These calculated values have been blurred a little, so none is exact.

At the approximate HSE06 hybrid DFT level, the E$_{bind}$ for (C$_{Al}$-C$_{Al}$)$^{••••}$ from C$_{Al}^{••}$ + C$_{Al}^{••}$ (positive means attraction) for C$_{Al}$-C$_{Al}$ in corundum (aluminum oxide) is 0.87 eV.
For Se(10-10) covered by Hf$_3$AlN(010) (remark: this method failed a lab check: a barrier's change between two metals on one substrate), the approximate r2SCAN+rVV10 with HSE06 band edges p-SBH is 0.6 eV.
In this work, the dopant energy at the interface relative to that in bulk GaN for Cu as an interstitial at the interface of Al0.25Ga0.75N on GaN(0001) (0.95×10¹⁴ per cm²) at the approximate r2SCAN meta-GGA level is about -0.07 eV.
The approximate HSE06 hybrid DFT value of the (−2/−3) level's depth below the conduction band minimum for Sc$_{Hf}$-Si$_{Hf}$ in polar orthorhombic hafnia (Pca2$_1$, orthorhombic) is about 0.69 eV.
The predicted dopant energy at the interface relative to that in bulk GaAs for Al- or Ga-site Mg at the Al$_{0.5}$Ga$_{0.5}$As-on-GaAs(001) interface (0.78×10¹⁴ per cm²), using approximate r2SCAN meta-GGA, is about 0.00 eV.
The predicted n-SBH for GdAlO$_3$(001) covered by Cu$_3$Au(110) (remark: this method failed a lab check: a barrier's change between two metals on one substrate; 4f levels left out), using approximate r2SCAN+rVV10 with HSE06 band edges, is about 3.87 eV.
The table lists the approximate r2SCAN meta-GGA E(Ge site, 1st atomic layer of Ge) − E(main interface site) for bismuth occupying the germanium site at the interface of GaAs grown on (001)-oriented germanium (1.55×10¹⁴ per cm²) as -0.04 eV.
For a system consisting of Al$_{Hf}$-N$_{O}$ in m-hafnia, the approximate HSE06 hybrid DFT metastable (0/−1) level's depth below the conduction band minimum is about 3.5 eV.
The approximate r2SCAN meta-GGA number for the 3D migration energy barrier E$_m$ of Al diffusing interstitially in ordered zinc blende Si$_{0.5}$Ge$_{0.5}$ (q = +1) (remark: At the highest saddle the closed shell isn't the lowest electronic state; If the spin changes on the way, to 2 unpaired electrons, the barrier in r2SCAN could be as low as 1.22 eV) is about 1.30 eV.
For a bilayer with SbI$_3$ on top of phosphorene, the barrier height for electrons going from phosphorene to SbI$_3$ expected from approximate r2SCAN+rVV10 with HSE06 band edges is -0.1 eV.
For Hf diffusing interstitially in rhombohedral yttrium oxyfluoride (q = +4) (remark: r2SCAN's barrier changed by +0.34 eV from the smaller supercell to the larger, so it may not be converged in the cell's size; In r2SCAN the search met a form with two or more host atoms on other elements' sites, 3.1 eV under the path's top; The lowest form's or the saddle's largest moves, in the smaller cell and then in HSE06, add up to over 0.8 Å, so HSE06's value is less sure), approximate r2SCAN meta-GGA gives the migration barrier in the (0 0 1) plane as about 3.82 eV.
Modelling ML PbI$_2$ on a Ca$_2$N electrode (remark: the sheet didn't stay whole; this method failed a lab check: a barrier's change between two contacts, against spectra) with approximate r2SCAN+rVV10 with HSE06 band edges, one finds that the n-SBH is 1.95 eV.
The barrier height for electrons going from CoAsS to LiBr that approximate r2SCAN+rVV10 with HSE06 band edges assigns to LiBr(100)/CoAsS(010) is 2.1 eV.
With exchange and correlation described by approximate HSE06 with spin–orbit coupling, the barrier height for holes going from In$_{0.5}$Al$_{0.25}$Ga$_{0.25}$As to In$_{0.5}$Al$_{0.0625}$Ga$_{0.4375}$As for the In$_{0.5}$Al$_{0.25}$Ga$_{0.25}$As/In$_{0.5}$Al$_{0.0625}$Ga$_{0.4375}$As heterojunction (substrate: InP(001)) is -0.2 eV.
Checked the approximate HSE06 hybrid DFT energy of segregation from the silicon interior to the interface for F_i at the Si$_{0.5}$Ge$_{0.5}$/Si(001) heterointerface (1.69×10¹⁴ per cm²) (remark: the alloy is an ordered stand-in) and got about 0.03 eV.
